compound  functional  remark  work per unit area to separate the interface into two free surfaces [J/m2]
Zr2Si(101) covered by YSb(100)  ML-r2SCAN+rVV10  this method failed a lab check  1.70